CsTmS2 (P6_3/mmc) / ML-r²SCAN+rVV10 / energy spacing of the two uppermost valence bands: 0.00 eV
CsMgBr3 (P4/mbm) / ML-r²SCAN / energy spacing of the two uppermost valence bands: 0.01 eV
K6O(NbO4)Br (F-43m) / ML-r²SCAN / energy spacing of the two uppermost valence bands: 0.00 eV
LiGa2SbTe2 (I-4m2) / ML-r²SCAN+rVV10 / energy spacing of the two uppermost valence bands: 0.00 eV
LuIn3SICl3 (P1) / ML-r²SCAN+rVV10 / energy spacing of the two uppermost valence bands: 0.49 eV
K2Sr2UO6 (C2/m) / ML-r²SCAN / energy spacing of the two uppermost valence bands: 0.05 eV
Ac2PH3 (P-3m1) / ML-r²SCAN / energy spacing of the two uppermost valence bands: 0.08 eV
K(HF)(H2PO4) (Pbca) / ML-r²SCAN / energy spacing of the two uppermost valence bands: 0.00 eV